ML-r²SCAN predicts that SrC4O4 in I4/mcm (remark: without LO-TO splitting) has a maximum zone-center phonon frequency (no LO-TO splitting) of 1842 1/cm.